Machine-learning estimates, not calculations

We ran ML-estimated HSE06 on B_In–Hf_In in bixbyite In2O3 and found that its binding energy Eb (energy cost of separating the pair) for neutral pair from neutral constituents is 0.18 eV.

When C on N's site next to P on N's site in BN [F-43m] is calculated with surrogate HSE06, the binding energy Eb (energy cost of separating the pair) for (C_N–P_N)′ from C_N′ + P_N× is -0.19 eV.

We ran surrogate HSE06 on Te on O's site next to interstitial O in β-Ga2O3 [C2/m] and found that its binding energy Eb (energy cost of separating the pair) for (Te_O–O_i)′′ from Te_O× + O_i′′ is 0.72 eV.

When Na_Si–V_O in quartz (SiO2) [P3_221] is calculated with ML-predicted HSE06, the binding energy Eb (energy cost of separating the pair) for (Na_Si–V_O)′′ from Na_Si′′ + V_O× is 3.16 eV.

When Lu_Hf–Mg_Hf in m-HfO2 is calculated with estimated HSE06, the binding energy Eb (energy cost of separating the pair) for (Lu_Hf–Mg_Hf)• from Lu_Hf× + Mg_Hf• is 0.76 eV.

We ran ML-predicted HSE06 on Be_Ga–Sr_Ga in zinc-blende GaAs [F-43m] and found that its binding energy Eb (energy cost of separating the pair) for (Be_Ga–Sr_Ga)′′ from Be_Ga′ + Sr_Ga′ is -0.05 eV.

When Na_Mg–Cu_i in cubic MgO [Fm-3m] is calculated with ML-predicted HSE06, the binding energy Eb (energy cost of separating the pair) for (Na_Mg–Cu_i)•• from Na_Mg′ + Cu_i••• is 1.5 eV.

When C_S–V_Zn in sphalerite (ZnS) is calculated with ML-HSE06, the binding energy Eb (energy cost of separating the pair) for (C_S–V_Zn)•• from C_S•• + V_Zn× is 3.07 eV.

When B_C–V_C in diamond (C) is calculated with ML-predicted HSE06, the binding energy Eb (energy cost of separating the pair) for neutral pair from neutral constituents is 3.88 eV.

When Br on O's site next to interstitial Zn in wurtzite ZnO [P63mc] is calculated with ML-HSE06, the binding energy Eb (energy cost of separating the pair) for neutral pair from neutral constituents is -0.61 eV.

We ran estimated HSE06 on Cd on Ca's site next to Sc on Ca's site in CaF2 [Fm-3m] and found that its binding energy Eb (energy cost of separating the pair) for (Cd_Ca–Sc_Ca)′′′ from Cd_Ca′′ + Sc_Ca′ is -0.28 eV.

When S on O's site next to Y on Hf's site in HfZrO4 [Pc] (an ordered alloy) is calculated with surrogate HSE06, the binding energy Eb (energy cost of separating the pair) for neutral pair from neutral constituents is 1.27 eV.

When Be_Si–N_O in zircon-type ZrSiO4 is calculated with ML-HSE06, the binding energy Eb (energy cost of separating the pair) for EF at the VBM is 3.74 eV.

When Sc_Al–Y_Al in 2H-AlN is calculated with ML-HSE06, the binding energy Eb (energy cost of separating the pair) for neutral pair from neutral constituents is -0.06 eV.

When As on Ga's site next to Mg on Zn's site in InGaZnO4 [P2/m] (an ordered alloy) is calculated with estimated HSE06, the binding energy Eb (energy cost of separating the pair) for neutral pair from neutral constituents is 0.06 eV.

We ran ML-estimated HSE06 on Cu_i–O_i in c-Si and found that its binding energy Eb (energy cost of separating the pair) for (Cu_i–O_i)× from Cu_i× + O_i× is 0.24 eV.

We ran surrogate HSE06 on Be_Si–Ga_Si in 3C-SiC and found that its binding energy Eb (energy cost of separating the pair) for EF at the CBM is -1.05 eV.

We ran ML-predicted HSE06 on F_O–Si_O in baddeleyite (ZrO2) and found that its binding energy Eb (energy cost of separating the pair) for (F_O–Si_O)••••• from F_O• + Si_O•••• is -0.28 eV.

When Al_B–K_i in cubic BAs is calculated with estimated HSE06, the binding energy Eb (energy cost of separating the pair) for EF at the CBM is 0.17 eV.

When Al_Mo–Ge_Mo in 2H-MoS2 is calculated with ML-estimated HSE06, the binding energy Eb (energy cost of separating the pair) for (Al_Mo–Ge_Mo)′ from Al_Mo′ + Ge_Mo× is 0.19 eV.

When Hf_Al–Lu_Al in θ-Al2O3 [C2/m] is calculated with ML-predicted HSE06, the binding energy Eb (energy cost of separating the pair) for (Hf_Al–Lu_Al)′ from Hf_Al′ + Lu_Al× is 0.62 eV.

We ran ML-HSE06 on In_Cd–Mg_Cd in zinc-blende CdTe and found that its binding energy Eb (energy cost of separating the pair) for (In_Cd–Mg_Cd)• from In_Cd• + Mg_Cd× is 0.04 eV.

We ran estimated HSE06 on Ag_Y–N_O in cubic Y2O3 and found that its binding energy Eb (energy cost of separating the pair) for (Ag_Y–N_O)• from Ag_Y′ + N_O•• is 2.87 eV.

We ran ML-estimated HSE06 on In on Ga's site next to La on Ga's site in wurtzite GaN [P63mc] and found that its binding energy Eb (energy cost of separating the pair) for (In_Ga–La_Ga)• from In_Ga× + La_Ga• is -0.01 eV.

We ran ML-estimated HSE06 on C_N–Sn_Si in beta-Si3N4 [P6_3/m] and found that its binding energy Eb (energy cost of separating the pair) for neutral pair from neutral constituents is 0.16 eV.